Estimates for ideal, clean interfaces

{"compound": "Im-3m V(100) on I41/amd Mo2N(101)", "method": "estimated r2SCAN+rVV10", "interface separation energy [J/m2]": 5.1}